{"formula": "crystalline Hf3Pd on top of amorphous Al2O3", "xc": "ML-r2SCAN", "remark": "a learned potential made the glass; this method failed a lab check", "effective work function (EWF) [eV]": 3.7}
{"formula": "Os3Ni on top of amorphous HfO2", "xc": "ML-r2SCAN", "remark": "a learned potential made the glass; this method failed a lab check", "effective work function (EWF) [eV]": 4.4}
{"formula": "La3Au on amorphous Al2O3 with 4.5 O/nm² between them", "xc": "ML-r2SCAN", "remark": "a learned potential made the glass; this method failed a lab check", "effective work function (EWF) [eV]": 3.2}
{"formula": "BaPb on top of amorphous ZrO2, with 7 interfacial O atoms per nm²", "xc": "ML-r2SCAN", "remark": "a learned potential made the glass; this method failed a lab check", "effective work function (EWF) [eV]": 3.9}
{"formula": "crystalline Ir3ZrN4 on amorphous ZrO2 with 2 O/nm² between them", "xc": "ML-r2SCAN", "remark": "a learned potential made the glass; this method failed a lab check", "effective work function (EWF) [eV]": 4.3}
{"formula": "crystalline Ti3ZrN4 on top of amorphous ZrO2", "xc": "ML-r2SCAN", "remark": "a learned potential made the glass; this method failed a lab check", "effective work function (EWF) [eV]": 3.6}
{"formula": "crystalline W3Ag on top of amorphous ZrO2, with 2 interfacial O atoms per nm²", "xc": "ML-r2SCAN", "remark": "a learned potential made the glass; this method failed a lab check", "effective work function (EWF) [eV]": 4.1}
{"formula": "crystalline Pd on top of amorphous HfO2, with 4.5 interfacial O atoms per nm²", "xc": "ML-r2SCAN", "remark": "a learned potential made the glass; this method failed a lab check", "effective work function (EWF) [eV]": 6.1}
{"formula": "crystalline Pt3W on amorphous Al2O3 with 2 O/nm² between them", "xc": "ML-r2SCAN", "remark": "a learned potential made the glass; this method failed a lab check", "effective work function (EWF) [eV]": 5.3}
{"formula": "AlBa on top of amorphous ZrO2, with 4.5 interfacial O atoms per nm²", "xc": "ML-r2SCAN", "remark": "a learned potential made the glass; this method failed a lab check", "effective work function (EWF) [eV]": 3.5}
{"formula": "largely disordered Y on amorphous Al2O3 with 7 O/nm² between them", "xc": "ML-r2SCAN", "remark": "a learned potential made the glass; this method failed a lab check", "effective work function (EWF) [eV]": 3.1}
{"formula": "Co3Ir on top of amorphous Al2O3, with 2 interfacial O atoms per nm²", "xc": "ML-r2SCAN", "remark": "a learned potential made the glass; this method failed a lab check", "effective work function (EWF) [eV]": 5.0}
{"formula": "GaLu on top of amorphous Al2O3", "xc": "ML-r2SCAN", "remark": "a learned potential made the glass; this method failed a lab check", "effective work function (EWF) [eV]": 3.5}
{"formula": "crystalline Ni3Ru on top of amorphous ZrO2, with 2 interfacial O atoms per nm²", "xc": "ML-r2SCAN", "remark": "a learned potential made the glass; this method failed a lab check", "effective work function (EWF) [eV]": 4.8}
{"formula": "Fe3Al on amorphous SiO2", "xc": "ML-r2SCAN", "remark": "a learned potential made the glass; this method failed a lab check", "effective work function (EWF) [eV]": 4.1}
{"formula": "Ca3Cd on top of amorphous Al2O3", "xc": "ML-r2SCAN", "remark": "a learned potential made the glass; this method failed a lab check", "effective work function (EWF) [eV]": 3.3}